Output of a DFT surrogate for known or invented materials

When F on O's site in Na4PbO4 in P-1 is calculated with ML-r2SCAN with HSE06 band edges (remark: further charges may be stable), the donor level (0/+) above E_v is 2.3 eV.

We ran ML-r2SCAN+rVV10 with HSE06 band edges on zirconium substituting for rubidium (ZrRb) in RbKTl2Te4 in No. 97 (remark: further charges may be stable) and found that its donor level (0/+) above E_v is 0.9 eV.